# Properties predicted by machine learning for known or invented materials (not first-principles results)

At the ML-r2SCAN+rVV10 level, rhombohedral Rb$_{2}$BaVSeO$_{6}$ in R$\bar{3}$m, #166 shows a predicted E$_{gap}$ of 1.6 eV.